These calculated values have been blurred a little, so none is exact

At the approximate HSE06 level, one Si atom in place of a host C atom in the first coordination shell of N at a site normally held by C in 4H-SiC (remark: at or just beyond a band edge in HSE06) shows a +2/+1 ionization level above the VBM of 0.14 eV.
According to approximate HSE06, a vacancy of Al next to interstitial H in zinc-blende AlAs (remark: v_Al–H_i can rearrange into a lower defect) has a thermodynamic charge transition level (+1/0) from the valence band of 0.39 eV.
At the approximate HSE06 level, barium in place of one hafnium atom next to a F_i interstitial in monoclinic HfO2 (remark: Ba_Hf–F_i can rearrange into a lower defect; F_i can rearrange into a lower defect) shows a charge-conserving binding energy for Ba_Hf(-2) + F_i(-1) → Ba_Hf–F_i(-3) of 0.68 eV.
According to approximate HSE06, the Cl_O-V_O pair in charge state +3 in In2O3 (Ia-3) (bixbyite) has a migration energy (in all three dimensions) of 1.64 eV.
According to approximate HSE06, Ga vacancy in wurtzite GaN (P63mc) has a thermodynamic charge transition level (0/-1) from the valence band of 0.92 eV.
At the approximate HSE06 level, Be on Ga's site next to Zn on Ga's site in β-Ga2O3 (remark: the host may rearrange around Be_Ga–Zn_Ga(+2); the host may rearrange around Be_Ga–Zn_Ga(+1)) shows a CBM-referenced depth of ε(+2/+1) of 3.61 eV.
According to approximate HSE06, Si at a site normally held by Zr paired with Ge occupying one Zr site at nearest-neighbour distance in monoclinic ZrO2 has a +1/0 level, VBM-referenced of 1.06 eV.
At the approximate r2SCAN level, zirconium migration by the interstitial mechanism in InGaAs2 (P-4m2) (ordered zinc-blende, charge +2) shows an energy barrier for diffusion (excluding formation) (within the (0 0 1) plane) of 0.91 eV.
At the approximate r2SCAN level, interstitial Ge with charge 0 in MgO (Fm-3m) (rock-salt) shows a migration barrier (within the (1 1 1) plane) of 0.27 eV.
At the approximate HSE06 level, the Mg-on-Al substitution adjacent to N substituting for O in θ-Al2O3 (remark: Mg_Al–N_O(+3) has rearranged away from the named sites; the host may rearrange around Mg_Al–N_O(+3)) shows a defect-pair binding energy for Mg_Al(0) + N_O(+3) → Mg_Al–N_O(+3) of 0.91 eV.
According to approximate HSE06, a nearest-neighbor pair of a Cl atom occupying a Te site and substitutional Al on the Zn sublattice in zinc-blende ZnTe (remark: Al_Zn–Cl_Te(-2) can rearrange into a lower defect; the host may rearrange around Al_Zn–Cl_Te(-2); Al_Zn–Cl_Te can rearrange into a lower defect; the host may rearrange around Cl_Te(-1)) has a binding energy (Fermi level at the conduction band's bottom) of 0.8 eV.
At the approximate HSE06 level, the F_O-Si_Hf complex in HfZrO4 (Pc) (an ordered alloy) (remark: some electrons of F_O–Si_Hf(-3) may be the host's own; some electrons of F_O–Si_Hf(-5) may be the host's own; F_O–Si_Hf(-5) may not be converged) shows a transition level above valence band (-3/-5) of 6.04 eV.
According to approximate HSE06, Al substituting for Si and the P_Si substitutional defect side by side in hafnon, HfSiO4 has a transition level above valence band (+1/0) of 0.03 eV.
At the approximate HSE06 level, Sc substituting for Al and Be on the Al sublattice side by side in wurtzite AlN (P63mc) shows a transition level below conduction band (0/-1) of 4.96 eV.
According to approximate r2SCAN, Ta in interstitial configuration in the +2 charge state in ZrSiO4 (I41/amd) (zircon-type, unpaired electrons: 1) has a hopping barrier for long-range diffusion (along [0 0 1]) of 0.05 eV.
At the approximate HSE06 level, Ga substituting for As in the first coordination shell of a vacancy on the As sublattice in zinc-blende GaAs (remark: Ga_As–v_As can rearrange into a lower defect; v_As can rearrange into a lower defect) shows a reaction energy gain for Ga_As(-1) + v_As(+1) → Ga_As–v_As(0) of 0.89 eV.